Surrogate-model predictions

[ML-estimated r²SCAN+rVV10] cubic LaSb(100)/L10 MnPt(001): ideal work of separation = 2.25 J m⁻²
[ML-estimated r²SCAN+rVV10] Cmc21 Bi2SiO5(100) on R-3c LaAlO3(01-12): ideal work of separation = 2 J m⁻²